crystal, space group, system, functional, remark, acceptor ionization energy (-/0) [eV]
monoclinic Ge2SiAs3, "C2/m, No. 12", Sn_As, ML-DFT-HSE06, further charges may be stable, 0.05
orthorhombic BiInS3, "Cmc21, No. 36", Sc_In, ML-r²SCAN+rVV10 with HSE06 band edges, further charges may be stable, 2.16
InGa3Sb4, Pna21, In vacancy, ML-r²SCAN with HSE06 band edges, further charges may be stable, 0.01
CaYCuTeSe2, Cmcm, As on Se's site, ML-r²SCAN+rVV10 with HSE06 band edges, further charges may be stable, 0.11
orthorhombic Au2O(CO3)2, "Pba2, No. 32", V_O, ML-DFT-HSE06, further charges may be stable, 2.55
monoclinic InSbS, "C2/m, No. 12", N_S, ML-r²SCAN+rVV10 with HSE06 band edges, further charges may be stable, 0.22
trigonal WSeS, "P-3m1, No. 164", O_S, ML-r²SCAN+rVV10 with HSE06 band edges, further charges may be stable, 1.55
orthorhombic Gd2Zn2O5, "Pnma, No. 62", Cd_Gd, ML-r²SCAN with HSE06 band edges, further charges may be stable, 0.59
rhombohedral BeSnF6, "R-3, No. 148", Pt_Sn, ML-r²SCAN with HSE06 band edges, further charges may be stable, 5.88
tetragonal SrS3, "P-421m, No. 113", As_S, ML-DD-RSH-CAM, further charges may be stable, 1.50
monoclinic SrLaMgTaO6, "Pc, No. 7", N_O, ML-DFT-HSE06, further charges may be stable, 2.03
FeP2, P21/c, N on P's site, ML-DD-RSH-CAM, further charges may be stable, 1.20
orthorhombic CuP2Se, "Pbca, No. 61", N_Se, ML-r²SCAN+rVV10 with HSE06 band edges, further charges may be stable, 0.47
orthorhombic CaHfN2, "Pna21, No. 33", Hf_i, ML-r²SCAN with HSE06 band edges, further charges may be stable, 3.25
cubic Ag3NbS4, "P-43m, No. 215", Hf_Nb, ML-DFT-HSE06, further charges may be stable, 0.24
SiO2, Cc, N on O's site, ML-r²SCAN with HSE06 band edges, further charges may be stable, 3.79
MgNb2Ir3Sb3, Cc, Si on Sb's site, ML-DFT-HSE06, further charges may be stable, 0.05
tetragonal AgCuZnSiS4, "I-4, No. 82", V_Ag, ML-DD-RSH-CAM, further charges may be stable, 0.22
tetragonal Sc3InN4, "P4/nmm, No. 129", V_Sc, ML-r²SCAN with HSE06 band edges, further charges may be stable, 0.19
rhombohedral Ga4C3, "R-3m, No. 166", Ga_C, ML-DFT-HSE06, further charges may be stable, 0.57
Tl4Ti3O12, Pc, Co on Ti's site, ML-r²SCAN with HSE06 band edges, further charges may be stable, 1.35
monoclinic RbNa3Te2, "C2/m, No. 12", V_Rb, ML-r²SCAN with HSE06 band edges, further charges may be stable, 0.72
RbCu2PSe4, P3121, N on Se's site, ML-r²SCAN with HSE06 band edges, further charges may be stable, 0.37
BaGeTeO6, P312, Er on Ge's site, ML-r²SCAN with HSE06 band edges, further charges may be stable; 4f levels left out, 1.75